Estimates for ideal, clean interfaces

Within ML-estimated r2SCAN+rVV10, a CuPd (110) coating on B-terminated CuAl2-type Ta2B (001) (remark: this method has passed no lab check, and failed one on pairs that react) is found to have a work of separation W_sep of 4 J/m2.
Pm-3m ScPt(110) on P63mc GaN(11-20) was studied in ML-estimated r2SCAN+rVV10 (remark: this method failed a lab check: work of separation), where its work of separation W_sep equals 3.24 J/m2.